Surrogate-model predictions

| Formula | Theory | W_sep [J/m²] |
|---|---|---|
| I4/mcm TiSb2(101) on C2/m Ni3Sn4(100) | estimated r2SCAN+rVV10 | 2.36 |